Estimates, from a fitted model

# ML-estimated longitudinal sound speed [km·s⁻¹]; ML-estimated melting temperature T_m [K]; ML-estimated shear modulus [GPa]
Sr₂CdSb₂ (P6₃/mmc, No. 194), 3.53 1294 21
NdCuTe₂, 3.57 1490 28
SrSbS, 3.96 1398 23
TiMn₂Pt, 4.71 1820 59
Ca₃Al₄Sn₁₃, 3.71 738 22
ScCuSO, 5.9 1697 47
ZnCuP, 5.1 1204 46
Nb₀.₉₉Eu₀.₀₁, 4.90 2657 35
PrNiP, 5.1 1711 49
CuNdP₂ (P4/nmm, No. 129), 5.1 1490 49
Ba₃Sr₂Zr₃O₁₁, 6.2 2461 71
LiVC₄O₅ (P1̄, No. 2), 5.7 896 19
Mn₁.₀₂₁Sn₀.₀₅Ag₀.₀₂Zn₀.₀₀₉Te, 3.55 1276 19
Cu₂.₈Ag₀.₂SbSe₄, 3.90 861 22
Er₀.₄Nd₀.₆, 2.90 1342 19
Ge₀.₉Ta₀.₁S (R3m, No. 160), 3.77 948 20